B<sub>4</sub>CaTi (P6/mmm), (10-10) surface
functional: ML-r2SCAN
E<sub>vac</sub> − E<sub>F</sub>: 2.88 eV

RbPt2Sb2 (I4/mmm), (101) surface
functional: ML-r2SCAN
E<sub>vac</sub> − E<sub>F</sub>: 3.24 eV

ScCu2N (P4/mmm), (110) surface
functional: ML-r2SCAN
E<sub>vac</sub> − E<sub>F</sub>: 3.63 eV

Ge<sub>2</sub>RhSc<sub>2</sub> (C2/m), (100) surface
functional: ML-r2SCAN
E<sub>vac</sub> − E<sub>F</sub>: 3.31 eV